Estimated by a model fitted to DFT

With estimated r²SCAN+rVV10, we obtain for tetragonal titanium diantimonide (112)/D8m pentatungsten trisilicide (101) an ideal work of separation (W_sep) of 2.54 J m-2.

Calculations on hexagonal AuSn(10-10)/tetragonal zirconium dihydride (101) with estimated r²SCAN+rVV10 yield an ideal work of separation (W_sep) of 1.46 J m-2.

Calculations on body-centered cubic molybdenum(110)/monoclinic Ga4GeO8(20-1) with estimated r²SCAN+rVV10 (remark: this method failed a lab check: work of separation) yield an ideal work of separation (W_sep) of 1.13 J m-2.

Calculations on fcc copper(100)/trigonal hafnium ditelluride (0001) with estimated r²SCAN+rVV10 yield an ideal work of separation (W_sep) of 1.06 J m-2.

Calculations on I-42d CaGeN2(110) on Imma Zn2SnO4(100) [spinel (110)] with estimated r²SCAN+rVV10 yield an ideal work of separation (W_sep) of 1.46 J m-2.

Calculations on tetragonal tin dioxide (100)/titanium dioxide (100) (P42/mnm) with estimated r²SCAN+rVV10 yield an ideal work of separation (W_sep) of 0.62 J m-2.

Calculations on cubic gallium phosphide (110)/orthorhombic La2TiO5(001) with estimated r²SCAN+rVV10 yield an ideal work of separation (W_sep) of 1.48 J m-2.

With estimated r²SCAN+rVV10, we obtain for orthorhombic molybdenum trioxide (100)/tetragonal barium peroxide (001) an ideal work of separation (W_sep) of 0.57 J m-2.